Surrogate-model predictions

bixbyite Y2O3, single Al atom replacing Y in the first coordination shell of one Fe atom in an interstitial position by ML-predicted HSE06 => binding energy associated with Al_Y(0) + Fe_i(+1) → Al_Y–Fe_i(+1) 0.66 eV
α-GaN, F_i-Ga_i pair by ML-predicted HSE06 => fixed-charge binding energy (q = 0) 1.11 eV
zinc-blende GaAs, substitutional As on the Ga sublattice next to Mo at a Ga site by ML-predicted HSE06 => charge-neutral pair binding energy 0.34 eV
SiGe [F-43m], interstitial sulfur diffusion, ordered zinc-blende, charge +1 by ML-predicted HSE06 => rate-limiting migration barrier 1.53 eV
bulk 2H-MoS2, Cl interstitial with charge +1 by estimated r2SCAN => migration barrier 0.7 eV
tetragonal SrTiO3 [I4/mcm], Re_Ti-Sb_Sr complex by estimated HSE06 (remark: shallow levels aren't counted) => transition level above valence band (-1/-2) 3.32 eV
c-BAs, Be_B-Mo_B complex by ML-HSE06 => binding energy (positive if they attract) (Be_B(-1) + Mo_B(0) → Be_B–Mo_B(-1)) 0.19 eV
WC-type TaN, Ag substituting N and migrating via a N vacancy by ML-predicted r2SCAN => migration energy 4.85 eV
C [Fd-3m], substitutional Sb on the C site immediately neighbouring the B-on-C substitution by estimated HSE06 => binding energy (positive if they attract) (between neutral defects) 6.23 eV
bixbyite In2O3, Cr_i-H_i complex by ML-predicted HSE06 (remark: shallow levels aren't counted) => transition level for +3/+2 relative to the VBM 1.83 eV
Hf0.5Zr0.5O2 in hafnia's polar orthorhombic form, with Hf and Zr in alternate (001) planes, nearest-neighbour pair of a single Sb atom replacing Zr and N substituting for O by ML-estimated HSE06 => stabilization energy of the pair in N_O(-1) + Sb_Zr(-1) → N_O–Sb_Zr(-2) 0 eV
diamond cubic Si, Be on Si's site next to Sc on Si's site by estimated HSE06 => binding energy for E_F pinned at mid-gap 0.63 eV
zinc-blende ZnS [F-43m], Be on Zn's site next to interstitial C by ML-predicted HSE06 (remark: shallow levels aren't counted) => energy of the +1/0 transition above the valence band top 1.23 eV
monoclinic ZrO2 [P21/c], Ni on the Zr site beside As on the O site by ML-predicted HSE06 => binding energy of the pair in charge state -1 1.98 eV
α-quartz SiO2, Hf on Si's site next to S on O's site by ML-estimated HSE06 => binding energy of the +1 complex 0.68 eV
3C-SiC, germanium replacing a carbon atom paired with indium in place of one silicon atom by ML-predicted HSE06 (remark: shallow levels aren't counted) => 0/-1 level relative to the VBM 1.14 eV
GeO2, Mn_i^+2, rutile by surrogate HSE06 => energy barrier for diffusion (excluding formation) 0.6 eV
monoclinic HfO2, single Be interstitial paired with Mn on the Hf sublattice at nearest-neighbour distance by ML-HSE06 (remark: shallow levels aren't counted) => +1/0 level relative to the VBM 2.13 eV
wurtzite ZnO [P63mc], vacancy on the Zn sublattice in the first coordination shell of As at a site normally held by O by ML-HSE06 (remark: shallow levels aren't counted) => ε(+3/+1) referenced to the valence band edge 1.05 eV
monoclinic Ga2O3, P_Ga substitutional defect immediately neighbouring the Cl interstitial by estimated HSE06 => stabilization energy of the pair in P_Ga(0) + Cl_i(-1) → P_Ga–Cl_i(-1) 0.98 eV
ZnTe, mobile interstitial Pt with charge +2, zinc-blende by ML-HSE06 => migration barrier 0.69 eV
HfSiO4 [I41/amd], complex of Zn at a site normally held by Si and a single La atom replacing Hf at nearest-neighbour separation by ML-estimated HSE06 => complex binding energy, La_Hf(-1) + Zn_Si(+1) → La_Hf–Zn_Si(0) 0.69 eV
AlN [P63mc], Mn atom at an interstitial site with charge +1, wurtzite by surrogate HSE06 => migration energy 2.6 eV
crystalline InGaZnO4, with Ga and Zn ordered in rows, complex of substitutional Li on the In site and one K atom in an interstitial position at nearest-neighbour separation by surrogate HSE06 (remark: shallow levels aren't counted) => transition level above valence band (0/-1) 0.69 eV
sinoite (Si2N2O), W_Si-Zr_Si complex by ML-estimated HSE06 => binding energy (positive if they attract) (between neutral defects) 0.37 eV
CuAu-I ordered InGaAs2 [P-4m2], Al_Ga-Y_In pair, an ordered alloy by ML-predicted HSE06 => complex binding energy with E_F at the conduction band's bottom -0.06 eV
theta-Al2O3, titanium replacing an aluminum atom beside substitutional fluorine on the oxygen sublattice by ML-HSE06 => binding energy (attraction positive) for F_O(-1) + Ti_Al(-1) → F_O–Ti_Al(-2) 0.59 eV
litharge-type SnO, Ti_int, q = +4 by estimated r2SCAN => long-range migration barrier 1.15 eV
zinc-blende GaP [F-43m], interstitial O paired with interstitial O by ML-estimated HSE06 => binding energy (positive if they attract) (Fermi level at the conduction band's bottom) 0.47 eV
rhombohedral LaAlO3 [R-3c], vacancy of La next to interstitial Cu by ML-estimated HSE06 => association energy for v_La(-3) + Cu_i(+2) → v_La–Cu_i(-1) 2.93 eV
ZnSe [F-43m], -2 state of Be_Zn + V_Zn complex, zinc-blende by surrogate r2SCAN => migration barrier 1.5 eV
bulk hexagonal BN, La interstitial carrying total charge +3 by estimated r2SCAN => diffusion barrier 1.07 eV